Estimated by a model fitted to DFT

Task: estimate the ML-HSE06 result for a pair made of a Fe-for-Al substitution and a Fe-for-Al substitution in α-aluminum oxide (space group #167) (remark: shallow levels aren't counted).
Answer: (-3/-4) CTL below the CBM 0.14 eV

Q: What does estimated HSE06 give for Sn on C's site next to interstitial F in 4H-SiC (space group P63mc)?
A: The complex binding energy (Sn_C (q = +2) + Fᵢ (q = +1) ⇌ (Sn_C–Fᵢ) (q = +3), energy released on pairing) is 0.75 eV.

Q: What does surrogate HSE06 give for C on O's site next to interstitial O in monoclinic ZrO2 (space group P21/c)?
A: The complex binding energy (C_O (q = -2) + Oᵢ (q = -2) ⇌ (C_O–Oᵢ) (q = -4), energy released on pairing) is -0.59 eV.

Task: estimate the ML-estimated r2SCAN result for migration of the N interstitial in polar orthorhombic hafnia (+1 charge state).
Answer: migration barrier 1.43 eV